Rough figures, taken from calculations and perturbed at random

approximate HSE06 predicts that Ti on Si's site next to a vacancy of Si in 4H-SiC (remark: Ti_Si–v_Si(-1) can rearrange into a lower defect; Ti_Si–v_Si can rearrange into a lower defect) has a transition level above valence band (-1/-2) of 1.77 eV.
approximate HSE06 gives the Cl-on-Se substitution in the first coordination shell of one Cl atom in place of a host Se atom in zinc-blende ZnSe (F-43m) (remark: the host may rearrange around Cl_Se–Cl_Se(0)) a neutral binding energy of 0.23 eV.
approximate HSE06 gives a complex of lanthanum on the zirconium site and a Nb_Zr substitution in monoclinic ZrO2 (P21/c) a binding energy evaluated at mid-gap of 0.49 eV.
approximate HSE06 predicts that a Si atom occupying an Al site beside C in place of one O atom in α-Al2O3 has a neutral complex dissociation energy of 5.26 eV.
approximate HSE06 gives interstitial H adjacent to a single Cu atom replacing Ga in zinc-blende GaAs (F-43m) a binding energy (positive if they attract) (Fermi level at the conduction band's bottom) of 0.54 eV.
approximate HSE06 gives a single Li interstitial with Au occupying one Si site as its nearest neighbour in silicon a charge-neutral pair binding energy of 1.51 eV.
approximate HSE06 predicts that the Zr_Ga-V_O pair in β-Ga2O3 has a complex binding energy with E_F at the conduction band's bottom of -0.05 eV.
approximate HSE06 predicts that calcium in place of one gallium atom paired with a gallium vacancy in wurtzite GaN (remark: the host may rearrange around Ca_Ga–v_Ga(0); the host may rearrange around Ca_Ga–v_Ga(-1); Ca_Ga–v_Ga can rearrange into a lower defect) has a 0/-1 level, VBM-referenced of 2.08 eV.
approximate HSE06 predicts that the O vacancy in HfZrO4 (Pc) (an ordered alloy) has a position of the +1/0 level above the VBM of 4.06 eV.
approximate HSE06 predicts that S in place of one O atom beside Mg substituting for Hf in monoclinic HfO2 has a 0/-2 level relative to the VBM of 3.38 eV.
approximate HSE06 gives Ge_i(+2) in fluorite CaF2 (remark: r2SCAN's barrier changed by -0.34 eV from the smaller supercell to the larger, so it may not be converged in the cell's size) a migration barrier (in all three dimensions) of 1.74 eV.
approximate HSE06 predicts that Sb at a Ge site paired with Sn substituting for Ge in diamond-cubic Ge (Fd-3m) has a binding energy (attraction positive) for Sb_Ge(+1) + Sn_Ge(0) → Sb_Ge–Sn_Ge(+1) of 0 eV.
approximate HSE06 gives Zr substituting for Al next to a missing Al atom in wurtzite AlN (P63mc) (remark: v_Al can rearrange into a lower defect) a fixed-charge binding energy for Zr_Al(+1) + v_Al(-3) → Zr_Al–v_Al(-2) of 2.21 eV.
approximate r2SCAN predicts that mobile interstitial Zn with charge +2 in bixbyite Sc2O3 has a long-range migration barrier (in all three dimensions) of 0.01 eV.
approximate HSE06 predicts that the 1NN complex of the N vacancy with substitutional O on the N site in β-Si3N4 (remark: the host may rearrange around O_N(0)) has a E_B (neutral) of 2.93 eV.
approximate r2SCAN gives the -1 state of O substituting C and migrating via a C vacancy in C (diamond-cubic, unpaired electrons: 3) (remark: The lowest form's or the saddle's largest moves, in the smaller cell and then in HSE06, add up to over 0.8 Å, so HSE06's value is less sure; If the spin changes on the way, to 1 unpaired electrons, the barrier in r2SCAN could be as low as 4.81 eV; If the spin changes on the way, to 1 unpaired electrons, the barrier in HSE06 could be as low as 5.16 eV) a rate-limiting migration barrier (in all three dimensions) of 5.17 eV.